Surrogate-model predictions

* TaO₂ (100)/SnO₂ (101) junction: ML-predicted r2SCAN+rVV10 (remark: this method failed a lab check: work of separation) ideal work of separation 3.56 J/m^2
* Au (100)/LiTl (110) junction: ML-predicted r2SCAN+rVV10 ideal work of separation 2.2 J/m^2
* FeRh (100)/HoTe (100) junction: ML-predicted r2SCAN+rVV10 ideal work of separation 2.47 J/m^2
* Bi₂Ir₂O₇ (110)/Y₃TaO₇ (100) junction: ML-predicted r2SCAN+rVV10 (remark: this method failed a lab check: work of separation) ideal work of separation 2.42 J/m^2
* Ca (111)/Gd₂BiO₂ (101) junction: ML-predicted r2SCAN+rVV10 ideal work of separation 1.81 J/m^2
* La(111) on Ta3N5(110) (pseudobrookite structure): ML-predicted r2SCAN+rVV10 (remark: this method failed its lab check) ideal work of separation 2.22 J/m^2
* CrB₄ (100)/Ni₂Si (101) junction: ML-predicted r2SCAN+rVV10 ideal work of separation 4.53 J/m^2
* Pd₇Se₂ (10-1)/TiO₂ (112) (I4₁/amd) junction: ML-predicted r2SCAN+rVV10 (remark: this method failed a lab check: work of separation) ideal work of separation 0.78 J/m^2